Estimates, from a fitted model

# ML-estimated lattice contribution to the thermal conductivity [W/(m K)]; ML-estimated bulk modulus [GPa]
NdSe3Si, 1.34 53
Na2CaTe2 (sodium calcium telluride), 1.99 26.8
AuGdSb, 2.20 79
YMg2Ge2 (yttrium magnesium germanide), 4.36 62
Ag0.5Li1.5Te, 1.23 32.2
YMg2Sb2 (yttrium magnesium antimonide), 4.50 46.5
BiGeIn3Te7, 0.493 28.2
Yb3Hf2Zn6Sb10 (ytterbium hafnium zinc antimonide), 1.56 60
GeSbTe3, 0.75 35.5
Nb0.8373Re0.1477O2 (niobium rhenium oxide), 4.43 204
Bi3GeS7Sb, 0.71 38.3
Ba3AlSb3 (barium aluminum antimonide), 0.86 30.4
INb2O, 5.7 77
Tb0.75La0.25RhIn5, 2.53 77
CeSiNi (I41md), 4.68 97
Nd3Bi4Pd3, 1.26 82
Yb0.94Fe4Sb10.2595Ru1.8105, 1.62 94
PbPTlSe4, 0.396 22.2
La-Ni-Pt-Bi compound LaNi0.756Pt0.084Bi2.04 (P4/nmm, No. 129), 1.41 73
La6FeTe2, 1.63 43.9
Fe2P3S2, 21.4 130
Mg-Nb-Sn compound MgNbSn, 4.04 89
In0.15Ga0.85P, 37.9 83
Ge2Pt2Y, 2.71 145